Learned estimates of DFT results.

With ML-DFT-r2SCAN, we obtain for Sm4O4S3 (Amm2) (at 300 K) a median lifetime (heat carriers) of 15.2 ps.